* orthorhombic MnSi2SbSe5 [Cmc2_1]: ML-r²SCAN+rVV10 gap slope with pressure -41 meV/GPa
* monoclinic Mn4SrO8 [C2/m]: ML-r²SCAN+U gap slope with pressure -20 meV/GPa
* tetragonal Ga4Ac4Te3O9 [I-42m]: ML-r²SCAN+rVV10 gap slope with pressure 35 meV/GPa
* rhombohedral Bi7Ca12TlGe12O48 [R-3]: ML-r²SCAN+rVV10 gap slope with pressure 13 meV/GPa
* Er2CrO6 [P2/c]: ML-DFT (r2SCAN) (remark: 4f levels left out) gap slope with pressure -11 meV/GPa
* Ca4O4Se3 [Amm2]: ML-DFT (r2SCAN) gap slope with pressure 10 meV/GPa
* triclinic CsFeP2O8 [P-1]: ML-r²SCAN+U gap slope with pressure 27 meV/GPa
* monoclinic Zr4Mn2NiO12 [C2]: ML-r²SCAN+U gap slope with pressure -4 meV/GPa
* monoclinic strontium fluoroberyllate [P2_1/c]: ML-DFT (r2SCAN) gap slope with pressure 96 meV/GPa
* orthorhombic Li2BaGeSe4 [I222]: ML-r²SCAN+rVV10 gap slope with pressure -68 meV/GPa
* rhombohedral Yb4Sr7BaSb4O24 [R3]: ML-DFT (r2SCAN) gap slope with pressure 7 meV/GPa
* Cs2NaBi [Cmcm]: ML-r²SCAN+rVV10 gap slope with pressure 164 meV/GPa
* monoclinic Bi3PS3 [P2/c]: ML-r²SCAN+rVV10 gap slope with pressure -149 meV/GPa
* monoclinic NbSiSb3O9 [Pm]: ML-DFT (r2SCAN) gap slope with pressure -28 meV/GPa
* triclinic C10H20O7 [P-1]: ML-r²SCAN+rVV10 gap slope with pressure 7 meV/GPa
* rhombohedral aluminum arsenite [R-3]: ML-r²SCAN+rVV10 gap slope with pressure -93 meV/GPa
* cubic Cu3GdO3 [Im-3]: ML-DFT (r2SCAN) gap slope with pressure 15 meV/GPa
* monoclinic CaZrSb2O8 [C2/m]: ML-DFT (r2SCAN) gap slope with pressure 39 meV/GPa
* orthorhombic FeMoNiO4 [Imma]: ML-r²SCAN+U gap slope with pressure -8 meV/GPa
* CsH4F5 [I41/a]: ML-DFT (r2SCAN) gap slope with pressure 152 meV/GPa
* triclinic O5H6Sb3Br [P-1]: ML-r²SCAN+rVV10 gap slope with pressure -59 meV/GPa
* Ba3Sc2H6O3 [R-3c]: ML-DFT (r2SCAN) gap slope with pressure 9 meV/GPa
* orthorhombic PdBiAgS4 [Imma]: ML-r²SCAN+U gap slope with pressure -21 meV/GPa
* Mg10Ge3O14F4 [Pnnm]: ML-DFT (r2SCAN) gap slope with pressure 44 meV/GPa